Surrogate-model predictions

| Formula | Symmetry | System | Method | Remark | Result |
|---|---|---|---|---|---|
| 2H-molybdenum disulfide | - | (v$_\text{S}$–Hf$_\text{Mo}$) defect complex | ML-predicted hybrid DFT (HSE06) | shallow levels aren't counted | transition level above valence band (0/-1) 0.11 eV |
| titanium disilicide (TiSi$_2$) | Fddd | diffusion of Si-site Mn via Si vacancies, C54 | surrogate DFT (r2SCAN) | - | migration barrier 1.19 eV |
| theta-alumina | C2/m | (Na$_\text{Al}$–Cl$_\text{O}$) defect complex | surrogate hybrid DFT (HSE06) | - | binding energy (positive if they attract) (between neutral defects) 6.76 eV |
| zinc-blende gallium arsenide | - | (Cu$_\text{i}$–Sn$_\text{Ga}$) defect complex | surrogate hybrid DFT (HSE06) | - | binding energy (positive if they attract) (between neutral defects) 0.5 eV |
| 3C-SiC | F-43m | Al on Si's site next to interstitial Cl | ML-estimated hybrid DFT (HSE06) | - | binding energy (positive if they attract) (between neutral defects) 3.05 eV |
| strontium titanate (SrTiO$_3$) | I4/mcm | diffusion of interstitial P, tetragonal, q=+1 | surrogate DFT (r2SCAN) | - | migration barrier 1.24 eV |
| zinc-blende AlAs | F-43m | Sc on Al's site next to W on Al's site | ML-predicted hybrid DFT (HSE06) | - | binding energy (positive if they attract) (Sc_Al(0) + W_Al(+1) → Sc_Al–W_Al(+1)) 0.14 eV |
| w-aluminum nitride | - | (Fe$_\text{i}$–Fe$_\text{Al}$) defect complex | ML-predicted hybrid DFT (HSE06) | shallow levels aren't counted | transition level above valence band (+1/0) 2.59 eV |
| silicon (Si) | Fd-3m | diffusion of interstitial Zr, diamond-cubic, q=0 | ML-estimated DFT (r2SCAN) | - | migration barrier 2.22 eV |
| titanium nitride (TiN) | Fm-3m | diffusion of Ti-site Cl via Ti vacancies, rock-salt | ML-predicted DFT (r2SCAN) | - | migration barrier 3.63 eV |
| germanium dioxide (GeO$_2$) | P4$_2$/mnm | diffusion of interstitial Sb, rutile, q=+3 | ML-predicted DFT (r2SCAN) | - | migration barrier 1.76 eV |
| monoclinic zirconia | P2$_1$/c | (C$_\text{i}$–Fe$_\text{Zr}$) defect complex | ML-predicted hybrid DFT (HSE06) | - | binding energy (positive if they attract) (Fe_Zr(-1) + C_i(+4) → Fe_Zr–C_i(+3)) 1.63 eV |